Calculated results with some random noise added

According to approximate HSE06, the Al_Hf–Ta_Hf center in ferroelectric orthorhombic HfO2 (remark: some electrons of Al_Hf–Ta_Hf(-4) may be the host's own; Al_Hf–Ta_Hf(-4) may not be converged; some electrons of Ta_Hf(-3) may be the host's own) has a complex binding energy for (Al_Hf-Ta_Hf)⁴⁻ from Al_Hf⁻ + Ta_Hf³⁻ (isolated defects minus complex) of -0.12 eV.